Ni₃H₅ClN₂O (P2₁/c)
functional: ML-r2SCAN+rVV10
negative ratio of transverse to axial strain: 0.30